Estimated by a model fitted to DFT

With estimated r2SCAN+rVV10, we obtain for Ti8C5(01-12)/Ir3Si4(100) a W_sep of 3.36 J/m².
With estimated r2SCAN+rVV10, we obtain for TaON(100)/CaO2(001) a W_sep of 0.98 J/m².
Calculations on Nb2B3(010)/SiC2N4(110) with estimated r2SCAN+rVV10 (remark: this method failed a lab check: work of separation) yield a W_sep of 1.22 J/m².
With estimated r2SCAN+rVV10, we obtain for Cu3Au(111)/TiW(111) [bcc (111)] a W_sep of 3.42 J/m².
With estimated r2SCAN+rVV10, we obtain for Ti3InN(111)/PrMg2(111) a W_sep of 2.61 J/m².
Calculations on Pmmn Cu3Al(100) on Pnma PdSi(101) with estimated r2SCAN+rVV10 yield a W_sep of 2.64 J/m².
Calculations on WC(10-11)/ZrGe2(001) with estimated r2SCAN+rVV10 yield a W_sep of 3.54 J/m².
With estimated r2SCAN+rVV10, we obtain for MnP-structured NiSi(111) with an Ag(001) overlayer (remark: this method has passed no lab check, and failed one on pairs that react) a W_sep of 2.18 J/m².
Calculations on Fd-3m Ge(110) on P-4m2 AlInAs2(100) [zincblende (110)] with estimated r2SCAN+rVV10 yield a W_sep of 1.98 J/m².
Calculations on P-3m1 HfTe2(0001) on I-42d AgInS2(110) with estimated r2SCAN+rVV10 (remark: this method failed a lab check: work of separation) yield a W_sep of 0.25 J/m².
Calculations on BaSiO3(001)/FeSe2(001) with estimated r2SCAN+rVV10 yield a W_sep of 0.94 J/m².
With estimated r2SCAN+rVV10, we obtain for Nb3Te4(10-10)/RbNdSe2(0001) (remark: this method failed a lab check: work of separation) a W_sep of 0.34 J/m².